These calculated values have been blurred a little, so none is exact

monoclinic HfO2, F on O's site next to Sc on Hf's site by approximate HSE06 → equilibrium binding energy at mid-gap 0.38 eV